Machine-learning estimates, not calculations

We ran surrogate HSE06 hybrid DFT on K at an interstitial site adjacent to a substitutional F atom in α-germanium (remark: shallow levels aren't counted) and found that its E<sub>CBM</sub> - E(0/-1) is 0.02 eV. We ran surrogate HSE06 hybrid DFT on Ag on Ga's site next to Zr on Ga's site in beta-Ga2O3 [C2/m] and found that its complex binding energy (> 0 is attractive) for neutral pair from neutral constituents is 3.25 eV. When a Te-on-O substitution adjacent to a Sr-on-Hf substitution in monoclinic hafnium oxide is calculated with estimated HSE06 hybrid DFT, the complex binding energy (> 0 is attractive) for (Sr<sub>Hf</sub>-Te<sub>O</sub>)[+2] from Sr<sub>Hf</sub>[-2] + Te<sub>O</sub>[+4] is 3.08 eV. When an O interstitial adjacent to a Nb-on-Si substitution in quartz (silica) [P3<sub>2</sub>21, No. 154] is calculated with ML-predicted HSE06 hybrid DFT, the complex binding energy (> 0 is attractive) for (Nb<sub>Si</sub>-O<sub>i</sub>)[-1] from Nb<sub>Si</sub>[+1] + O<sub>i</sub>[-2] is 4.07 eV. When a Mg-on-Zr substitution adjacent to an As-on-Zr substitution in baddeleyite (zirconia) is calculated with ML-estimated HSE06 hybrid DFT, the complex binding energy (> 0 is attractive) for neutral pair from neutral constituents is 2.4 eV. When a S-on-O substitution adjacent to a Cd-on-In substitution in bixbyite indium oxide is calculated with surrogate HSE06 hybrid DFT, the complex binding energy (> 0 is attractive) for Fermi energy at the conduction band edge is 0.39 eV. We ran ML-HSE06 hybrid DFT on Mn at an interstitial site adjacent to a Ge-on-Al substitution in wurtzite aluminum nitride and found that its complex binding energy (> 0 is attractive) for Fermi energy at the valence band edge is -1.83 eV. We ran ML-estimated HSE06 hybrid DFT on an O interstitial adjacent to a Sn-on-Al substitution in α-alumina and found that its complex binding energy (> 0 is attractive) for (Sn<sub>Al</sub>-O<sub>i</sub>)[+2] from Sn<sub>Al</sub>[+1] + O<sub>i</sub>[+1] is -0.35 eV. When vacancy-assisted diffusion of substitutional Re on Zn sites in zinc oxide (ZnO) [P6<sub>3</sub>mc, No. 186] (wurtzite, q=-1) is calculated with estimated HSE06 hybrid DFT, the migration barrier is 1.81 eV. When F at an interstitial site adjacent to an Ag-on-Zn substitution in IGZO (InGaZnO<sub>4</sub>) [P2/m, No. 10] (chemically ordered alloy) is calculated with ML-predicted HSE06 hybrid DFT, the complex binding energy (> 0 is attractive) for (Ag<sub>Zn</sub>-F<sub>i</sub>)[-1] from Ag<sub>Zn</sub>[0] + F<sub>i</sub>[-1] is 0.63 eV. We ran ML-predicted HSE06 hybrid DFT on Cl on C's site next to Sn on C's site in 3C-SiC [F-43m] and found that its complex binding energy (> 0 is attractive) for (Cl<sub>C</sub>-Sn<sub>C</sub>)[+1] from Cl<sub>C</sub>[+1] + Sn<sub>C</sub>[0] is 0.15 eV. When a Zr-on-Si substitution adjacent to a F-on-O substitution in sinoite (disilicon dinitride oxide) is calculated with ML-HSE06 hybrid DFT (remark: shallow levels aren't counted), the E(-1/-3) - E<sub>VBM</sub> is 6.2 eV. When P on Ga's site next to interstitial K in wurtzite GaN [P63mc] is calculated with ML-predicted HSE06 hybrid DFT, the complex binding energy (> 0 is attractive) for (P<sub>Ga</sub>-K<sub>i</sub>)[+1] from P<sub>Ga</sub>[0] + K<sub>i</sub>[+1] is 0.57 eV. We ran estimated HSE06 hybrid DFT on a vacant Si site adjacent to a Ca-on-Si substitution in β-silicon nitride (remark: shallow levels aren't counted) and found that its E(-5/-6) - E<sub>VBM</sub> is 4.21 eV. When H at an interstitial site adjacent to a Sn-on-B substitution in c-boron nitride is calculated with ML-HSE06 hybrid DFT, the complex binding energy (> 0 is attractive) for (Sn<sub>B</sub>-H<sub>i</sub>)[+2] from Sn<sub>B</sub>[+1] + H<sub>i</sub>[+1] is -0.34 eV. When H at an interstitial site adjacent to a Fe-on-Ga substitution in CuAu-type InGaAs<sub>2</sub> (chemically ordered alloy) is calculated with ML-HSE06 hybrid DFT, the complex binding energy (> 0 is attractive) for (Fe<sub>Ga</sub>-H<sub>i</sub>)[0] from Fe<sub>Ga</sub>[-1] + H<sub>i</sub>[+1] is 0.77 eV. We ran ML-HSE06 hybrid DFT on a Ta-on-Mo substitution adjacent to a Sn-on-Mo substitution in 2H-molybdenum disulfide [P6<sub>3</sub>/mmc, No. 194] (remark: shallow levels aren't counted) and found that its E(-2/-3) - E<sub>VBM</sub> is 1.11 eV. We ran ML-predicted r2SCAN meta-GGA on Zr migration by the interstitial mechanism in YF3 [Pnma] (orthorhombic, charge +2) and found that its migration barrier is 1.7 eV. When Mn migration by the interstitial mechanism in ZnSe [F-43m] (zinc-blende, charge +2) is calculated with ML-estimated HSE06 hybrid DFT, the migration barrier is 0.6 eV. When Br migration by the interstitial mechanism in GeO2 [P3121] (α-quartz, charge +3) is calculated with ML-predicted r2SCAN meta-GGA, the migration barrier is 1.18 eV. When Cu at an interstitial site adjacent to a Cd-on-Si substitution in zircon-type hafnium silicate is calculated with estimated HSE06 hybrid DFT, the complex binding energy (> 0 is attractive) for (Cd<sub>Si</sub>-Cu<sub>i</sub>)[-1] from Cd<sub>Si</sub>[-2] + Cu<sub>i</sub>[+1] is 1.27 eV.